Estimates only: a machine-learned model predicted what each named method would give, and no value below is a calculation or measurement. Some random noise has been added.

As for a defect pair of substitutional W on the Ga site and vanadium at an interstitial site in zinc-blende GaP (F-43m, No. 216), the pairing energy for neutral defects (positive if bound) with surrogate HSE06 comes out at 1.63 eV.
The surrogate r2SCAN number for the interfacial dopant segregation energy of a single P atom replacing Si placed at the Mg-on-Si (100) interface (remark: an idealized interface) is about -1.5 eV.
Going by surrogate HSE06, the pairing energy (neutral pair from neutral constituents, > 0 is attractive) for a Ti$_{\mathrm{i}}$-Hf$_{\mathrm{i}}$ pair in wurtzite OZn (P6$_{3}$mc) should be -0.1 eV.
Surrogate HSE06 binding energy Eb (isolated defects minus complex) for neutral defects for In_Si-Re_Ge in zinc-blende SiGe (F-43m, No. 216, ordered arrangement of the alloy atoms): about -0.1 eV.
Next is TaB2 on Si (111) with the Cr interstitial at the interface (remark: an idealized interface), where surrogate r2SCAN puts the segregation energy (energy change on moving the dopant from inside the semiconductor to its most stable interface site) at -2.3 eV.
Estimated interfacial work of separation (both surfaces relaxed, impurity retained by the one that binds it more strongly) for an overlayer of Zn (0001) on Ti-terminated Ti2AlC (0001) with N at 1.8 atoms per nm² at the buried interface (remark: this method has passed no lab check, and failed one on pairs that react) (surrogate r²SCAN+rVV10): 3.0 J/m^2.
The surrogate HSE06 pair binding energy (positive if bound) for neutral pair from neutral constituents for O on Ge's site next to interstitial B in zinc-blende SiGe (F-43m, an ordered alloy) is 4.2 eV.
In the case of interstitial Mn at the interface of CoSi2 on Si (110) (remark: an idealized interface), the bulk-to-interface segregation energy from surrogate r2SCAN is about -3.2 eV.
Surrogate r2SCAN puts the interface segregation energy (referenced to the dopant inside the semiconductor, negative if the best interface site attracts it) for Ni2Ge (Co2Si type) on Ge (100) with one Sb atom in place of a host Ge atom at the interface (remark: an idealized interface) at -1.0 eV.
The surrogate r²SCAN+rVV10 work of separation (relaxed, with the impurity staying on whichever surface gives the lower energy) for Sn (100) bonded to Mo-terminated SrMoO3 (001) with 9.6 atoms of Mn per square nanometre in between (remark: this method has passed no lab check, and failed one on pairs that react) is about 2.82 J/m^2.
For the complex formed by an yttrium-on-indium substitution and an interstitial sulfur atom in cubic In2O3, the pairing energy (energy released on pairing) for neutral pair from neutral constituents at the surrogate HSE06 level of theory is 0.4 eV.
Entry for the Sb_Si substitutional defect at the interface of TiC on Si (111) (remark: an idealized interface): surrogate r2SCAN bulk-to-interface segregation energy = about -1.4 eV.
The separation energy per unit area (after relaxation, impurity kept on the side that minimizes the energy) for VC (001) coated with Cr (110), with B impurities at 1.3e15 cm⁻² at the boundary (remark: not checked against measurements), according to surrogate r2SCAN, is 2.1 J/m^2.
